The following values are all machine-learning estimates of the named functional's results, rather than calculations or measurements. Some random noise has been added.

With exchange and correlation described by estimated r2SCAN meta-GGA, the dopant segregation energy for the B_i defect at the interface that silicon(001) forms with a-Ta0.9Nb0.1O2.5 (remark: an idealized interface; a learned potential made the glass) is -3.1 eV.
Using estimated r2SCAN+rVV10, we find that the film-substrate work of separation (including relaxation, with the impurity remaining on the surface where it is more stable) for an interface holding N at a dose of 7.9e14 cm^-2 between gold(001) and yttrium orthosilicate (-111) (X2 oxyorthosilicate structure) (remark: this method failed a lab check: a work of adhesion's change between two substrates) is 0.29 J/m².
Evaluating the Eb for neutral pair from neutral constituents (energy cost of separating the pair) for Re on Sn's site next to Si on O's site in rutile SnO2 (P42/mnm) with estimated HSE06 hybrid DFT gives -0.43 eV.
Property: relaxed work of separation (impurity left on the energetically preferred surface); system: the palladium(001)/zirconia(110) (polar orthorhombic hafnia structure) interface with Si at 0.62 monolayer coverage (remark: this method failed a lab check: a work of adhesion's change between two substrates); estimated r2SCAN+rVV10 value: 1.8 J/m².
For the (Mnᵢ + Wᵢ) complex in 3C-CSi, estimated HSE06 hybrid DFT gives the association energy (isolated defects minus complex) for neutral defects as 3.0 eV.
The estimated HSE06 hybrid DFT value of the binding energy (positive if they attract) (between neutral defects) for a complex of substitutional Sc on the Zn site and substitutional Ca on the Zn site in monoclinic InGaZnO4 (IGZO) (P2/m, compositionally ordered alloy) is 0.66 eV.
Estimated HSE06 hybrid DFT | Bi on Ge's site next to O on Ge's site in diamond-cubic Ge (Fd-3m) | E_b (neutral defects, positive if bound) | 1.21 eV
The value we adopt for the estimated r2SCAN meta-GGA best-site segregation energy (interface minus semiconductor interior) of the As-on-Si substitution where a-Hf2La2O7 meets silicon(001) (remark: an idealized interface; a learned potential made the glass) is -0.5 eV.
Question: For an interstitial Ti atom at the zirconium digermanide/silicon(001) interface (remark: an idealized interface), what is the interface segregation energy (lowest-energy interface site minus semiconductor bulk site) in estimated r2SCAN meta-GGA? Answer: -1.4 eV.
If you need the pairing energy (positive = bound) for neutral pair from neutral constituents for a vacancy of O next to Zr on Y's site in cubic Y2O3 (Ia-3), estimated HSE06 hybrid DFT gives 0.5 eV.
Within the estimated HSE06 hybrid DFT approximation, the interstitial-to-cluster binding energy for the defect in Si-I made by adding one Pd atom in an interstitial position to the S4V complex (remark: all defects neutral) takes the value 1.1 eV.
For one Zn atom in place of a host Si atom at the junction of Ta2Ni and silicon(001) (remark: an idealized interface), the best-site segregation energy expected from estimated r2SCAN meta-GGA is -1.94 eV.
For reference, the estimated HSE06 hybrid DFT overall cluster binding energy (all species neutral, positive when more stable than the fully separated parts) for the vacancy-centred In2PV cluster in diamond-cubic Ge (Fd-3m) is about 3.5 eV.
Estimated work of separation (relaxed separated slabs minus the joined interface, per unit area, with the impurity on its preferred side) for the gold(001)/palladium silicide (11-21) (Fe2P structure) interface after the addition of N impurities at 4.7e14 cm⁻² (remark: this method has passed no lab check, and failed one on pairs that react) (estimated r2SCAN+rVV10): 1.9 J/m².
Estimated r2SCAN meta-GGA | the interface between tungsten(110) and magnesium oxide (110) (rock salt structure) containing 1.4e15 S atoms per square centimetre (remark: not checked against measurements) | work of separation (relaxed separated slabs minus the joined interface, per unit area, with the impurity on its preferred side) | 0.17 J/m²
Q: What is the estimated HSE06 hybrid DFT association energy (positive means attraction) for neutral defects for an oxygen–aluminum defect pair (O_Ge–Al_Ge) in α-germanium? A: 1.74 eV.
If you need the E<sub>b</sub> for neutral pair from neutral constituents (isolated defects minus complex) for a N<sub>Si</sub>-Ru<sub>Si</sub> pair in Si, estimated HSE06 hybrid DFT gives about 2.1 eV.
